ML-r2SCAN with HSE06 band edges gives F on O's site in Ba2SrTeO6 in R-3 (in the growth that favours it most) (remark: further charges may be stable) a defect formation energy E^f for a mid-gap Fermi level of 0.9 eV. ML-r2SCAN gives Ag₂SbF₇ in C2/c, #15 an average electron effective mass of 0.6 m_e.